Estimates, from a fitted model

ML-estimated band gap [eV]:
Zn3O4: 2.96
TbAl3Se6: 2.38
KCe0.5Nd0.5GeSe4: 1.93
Ba8Al9.9Ga0.1B12O41: 5.36
NaIn2Cu0.85Ag0.15Se4: 1.32
BaSn(AlO3)2: 4.48
Ba2Fe0.1Sc0.9SbO6: 2.89
Ag2.05Mn0.98Sn0.8415Si0.1485Se4: 1.36